# Output of a DFT surrogate for known or invented materials

[ML-r2SCAN with HSE06 band edges] HfC contact on 4H-SiC(0001) (remark: this method failed a lab check): n-type Schottky barrier height = 1.46 eV
[ML-r2SCAN] Pd2AuH2 (space group I4/mmm), (109) surface: work function Φ = 5.10 eV
[ML-r2SCAN] Ag2ZnSiSe4(010) surface (space group Pc, No. 7): E_surf = 0.22 J m-2
[ML-r2SCAN+rVV10] RbHg2Br4 (space group P-1): estimated band gap = 2.36 eV
[ML-r2SCAN+rVV10] Gd3GaO6(110) (Cmc21) deposited on Pr2O3(01-11) (P-3m1) (remark: this method failed a lab check): W_sep = 1.45 J m-2
[ML-r2SCAN] lanthanum orthovanadate (space group I41/a, No. 88): αV/3 at 300 K = 7.3 ppm/K
[ML-r2SCAN] ZnCdHg6Se8 (space group P-43m): ε∞ (r2SCAN) = 11.4
[ML-r2SCAN+rVV10 with HSE06 band edges] PbI2 monolayer supported on In(001) (remark: this method failed a lab check): n-type Schottky barrier height = -0.20 eV
[ML-r2SCAN] ZrTaSi (space group I4/mmm, No. 139): B0 = 166 GPa
[ML-PBEsol] Co3Ni5 (space group Cmmm, No. 65): room-temperature resistivity = 2.10 μΩ cm
[ML-r2SCAN] Ca2LaCuB8O17(100) surface (space group Pna21, No. 33), from the bulk band edges: VBM depth below vacuum = 7.03 eV
[ML-r2SCAN] a-Al2O3–crystalline MoTiC2 interface (remark: a learned potential made the glass; this method failed a lab check): WF_eff = 4.17 eV
[ML-r2SCAN+rVV10] P42/mnm ZnF2(110) on Pna21 CdP2(100) (remark: this method failed a lab check): W_sep = 0.65 J m-2
[ML-HSE06] Li2AgI3 (space group Cmc21, No. 36): clamped-ion dielectric permittivity ε(∞) = 3.42
[ML-r2SCAN+rVV10] Ti23.5Sn9In1O66.5 glass (remark: a learned potential made the glass): formation energy = -2.87 eV/atom
[ML-r2SCAN] a-ZrO2–Ni3Sc interface, with 4.5 interfacial O atoms per nm² (remark: a learned potential made the glass): work per unit area to separate the interface without relaxation = 3.96 J m-2
[ML-r2SCAN] amorphous Mg45Si30Y25 oxide (remark: a learned potential made the glass): estimated electronic band gap taking tail states into account = 4.27 eV
[ML-r2SCAN+rVV10] Si–Al–O–N glass (20.8 at.% Si, 17 at.% Al, 52.2 at.% O and 9.9 at.% N) (remark: a learned potential made the glass): elastic modulus = 121 GPa
[ML-r2SCAN] W with Tl in solid solution (700 K): intergranular segregation free energy = -1.87 eV
[an ML model of a dielectric-dependent hybrid + spin-orbit coupling] β-AlGaO3/β-Ga2O3 on β-In0.5Ga1.5O3(−201) (remark: this method failed a lab check): conduction band offset (β-Ga2O3 relative to β-AlGaO3) = -0.80 eV
[an ML model of the study of adsorption in HSE06 (starting from r2SCAN's structures)] MgCr6Ag3Sb4Pd18(10-2) surface (space group Pm, No. 6): sulfur adsorption energy calculated with the HSE06 hybrid functional = -1.70 eV
[an ML model of a learned potential] amorphous Si89Y6Ti5 oxide: density = 2.33 g/cm³
[ML-r2SCAN with HSE06 band edges] SrCuAs (space group P63/mmc, No. 194), La incorporated on the Sr sublattice, in the growth limit that most favours this defect (remark: further charges may be stable): energy of defect formation with the Fermi level at the gap centre = 0.78 eV
[ML-r2SCAN with HSE06's shift] amorphous Ti55Si23Nb12Zr10 oxide (remark: a learned potential made the glass; this method failed a lab check): estimated Tauc-plot optical bandgap = 4.22 eV
[ML-r2SCAN+rVV10] BiSb3Te6 (space group C2, No. 5): formation energy from the elements = -0.15 eV/atom
[ML-r2SCAN] a-HfO2–Re3Mo interface (remark: a learned potential made the glass; this method failed a lab check): WF_eff = 3.99 eV
[ML-r2SCAN with HSE06 band edges] NiAs2 on InGaP2(001) (remark: this method failed a lab check): n-type Schottky barrier height = 1.00 eV
[an ML model of a dielectric-dependent hybrid + spin-orbit coupling] β-Ga2O3/β-Al0.25In0.5Ga1.25O3 heterojunction, coherently strained to (001)-oriented β-Al0.75Ga1.25O3 (remark: this method failed a lab check): valence band offset (β-Ga2O3 relative to β-Al0.25In0.5Ga1.25O3) = -0.27 eV
[ML-r2SCAN+rVV10 with HSE06 band edges] Nb(110)/GeO2(100) (rutile structure) stack: n-type Schottky barrier height = 0.13 eV
[ML-r2SCAN+rVV10 with HSE06 band edges] NiAl(110)/ZnAl2O4(001) (spinel structure) stack: n-type Schottky barrier height = 2.34 eV
[ML-r2SCAN] Bi4Si3O12 (space group R-3): ε∞ (r2SCAN) = 4.23
[ML-r2SCAN] Re5Ga3(104) surface (space group P4/mmm, No. 123): work function Φ = 4.83 eV